Formula, Functional, Remark, Unrelaxed work of separation [J/m²]
"largely disordered CaCd/amorphous Al2O3, with 7 interfacial O atoms per nm²", ML-DFT-r2SCAN, a learned potential made the glass, 2.77